Compound & Space group & Theory & Predicted band-gap energy [eV] \\
\hline
Bi₄GeS₇ & P3̄m1 & ML-HSE06+D3 & 1.1 \\
In3As5F12 & P63mc & ML-GW (G0W0 from HSE06) & 3.8 \\